# ML estimates for real and hypothetical materials

ML-r2SCAN+rVV10 run on Te7H13EuN2O12 (No. 2) finished: 33 component of the elastic stiffness tensor in Voigt notation = 49 GPa
ML-DFT (r2SCAN) run on RuPdZrLa (No. 160) finished: 33 component of the elastic stiffness tensor in Voigt notation = 126 GPa
ML-DFT (r2SCAN) run on Hf3Ta6TlCN4 (Cm) finished: 33 component of the elastic stiffness tensor in Voigt notation = 365 GPa
ML-DFT (r2SCAN) run on Ra3B2O6 (No. 12) finished: 33 component of the elastic stiffness tensor in Voigt notation = 87 GPa
ML-r2SCAN+rVV10 run on SnBa6Te3Se2S3 (No. 14) finished: 33 component of the elastic stiffness tensor in Voigt notation = 59 GPa
ML-DFT (r2SCAN) run on Ho4FeMn (No. 12) finished: 33 component of the elastic stiffness tensor in Voigt notation = 83 GPa
ML-DFT (r2SCAN) run on Cu4ZrSc5 (No. 123) finished: 33 component of the elastic stiffness tensor in Voigt notation = 130 GPa
ML-DFT (r2SCAN) run on U2Fe4Ge4Rh4C (No. 139) finished: 33 component of the elastic stiffness tensor in Voigt notation = 232 GPa
ML-DFT (r2SCAN) run on Fe3SiNiSn4As3 (No. 149) finished: 33 component of the elastic stiffness tensor in Voigt notation = 154 GPa
ML-DFT (r2SCAN) run on Pt2TiGe (P4/mmm) finished: 33 component of the elastic stiffness tensor in Voigt notation = 268 GPa
ML-DFT (r2SCAN) run on BiTi2Ba2N3 (No. 99) finished: 33 component of the elastic stiffness tensor in Voigt notation = 74 GPa
ML-DFT (r2SCAN) run on NbAlCa2O6 (No. 148) finished: 33 component of the elastic stiffness tensor in Voigt notation = 308 GPa
ML-DFT (r2SCAN) run on GaSc2N3 (No. 156) finished: 33 component of the elastic stiffness tensor in Voigt notation = 338 GPa
ML-DFT (r2SCAN) run on Rh3TlSr2O8 (No. 160) finished: 33 component of the elastic stiffness tensor in Voigt notation = 158 GPa
ML-r2SCAN+rVV10 run on BiGa2As (No. 115) finished: 33 component of the elastic stiffness tensor in Voigt notation = 88 GPa
ML-r2SCAN+rVV10 run on Hg2Sr2GeTe5Se5 (No. 35) finished: 33 component of the elastic stiffness tensor in Voigt notation = 49 GPa